Machine-learning estimates, not calculations

Compound, Functional, Remark, Result
tetragonal WB(001) on fcc Th(111), surrogate r²SCAN+rVV10, -, separation work 3.7 J m⁻²
Ir(001)/Ca-terminated CaTiO3(010) (orthorhombic perovskite type) interface, surrogate r²SCAN+rVV10, this method failed a lab check: a work of adhesion's change between two substrates, ideal work of separation (W_sep) 1.82 J m⁻²
cubic PrB6(111) on rhombohedral Ga2O3(0001), surrogate r²SCAN+rVV10, this method failed a lab check: work of separation, separation work 1.35 J m⁻²
trirutile Bi2MgO6(110) on rock-salt TmN(100), surrogate r²SCAN+rVV10, -, separation work 2.94 J m⁻²
tetragonal WSi2(110) on orthorhombic CoB(001), surrogate r²SCAN+rVV10, -, separation work 4.13 J m⁻²
hexagonal BaAg5(11-21) on hexagonal MoTe2(0001), surrogate r²SCAN+rVV10, this method failed a lab check: work of separation, separation work 0.71 J m⁻²
rhombohedral Ni3Se2(10-11) on WC-type MoP(10-10), surrogate r²SCAN+rVV10, -, separation work 1.49 J m⁻²
orthorhombic Cu3Ge(001) on tetragonal Fe2B(001), surrogate r²SCAN+rVV10, -, separation work 3.3 J m⁻²
hexagonal Nb3S4(11-20) on tetragonal SnO2(110), surrogate r²SCAN+rVV10, this method failed a lab check: work of separation, separation work 0.61 J m⁻²
bcc Nb(100) on hexagonal TaSi2(10-10), surrogate r²SCAN+rVV10, -, separation work 4.83 J m⁻²
orthorhombic ScGe(111) on monoclinic Ta2Te3(20-1), surrogate r²SCAN+rVV10, -, separation work 0.67 J m⁻²
Fm-3m ScAs(100) on Fm-3m LiBr(100), surrogate r²SCAN+rVV10, this method failed a lab check: work of separation, separation work 0.8 J m⁻²
Pnma Mg2SiO4(101) on Pnma CuSbS2(001), surrogate r²SCAN+rVV10, -, separation work 1.14 J m⁻²
hexagonal CdSe(10-10) on orthorhombic AlTaO4(010), surrogate r²SCAN+rVV10, -, separation work 0.58 J m⁻²
tetragonal TaMoN(001) on monoclinic NbAs2(20-1), surrogate r²SCAN+rVV10, -, separation work 1.58 J m⁻²
hexagonal Ho(10-10) on A15 Nb3Au(100), surrogate r²SCAN+rVV10, -, separation work 3.48 J m⁻²
rhombohedral Ti2O3(01-12) on α-MoGe2(001), surrogate r²SCAN+rVV10, -, separation work 1.86 J m⁻²
cubic SrPd2(100) on tetragonal ZnGeP2(100), surrogate r²SCAN+rVV10, this method failed a lab check: work of separation, separation work 2.66 J m⁻²
tetragonal WSi2(001) on rhombohedral BaGeF6(01-12), surrogate r²SCAN+rVV10, this method failed a lab check: work of separation, separation work 0.75 J m⁻²
cubic SrHg(100) on orthorhombic Ir2Si(001), surrogate r²SCAN+rVV10, -, separation work 2.82 J m⁻²
trigonal BaMg2As2(0001) on orthorhombic Bi2S3(100), surrogate r²SCAN+rVV10, -, separation work 0.49 J m⁻²
tetragonal CuMnAs(001) on tetragonal CuAl2(101), surrogate r²SCAN+rVV10, -, separation work 2.95 J m⁻²
B2 HoRh(110) on monoclinic Sb2AsS2(20-1), surrogate r²SCAN+rVV10, this method failed a lab check: work of separation, separation work 1.95 J m⁻²
Zr(0001) on PdSi(011) (MnP structure), surrogate r²SCAN+rVV10, "this method has passed no lab check, and failed one on pairs that react", ideal work of separation (W_sep) 3.76 J m⁻²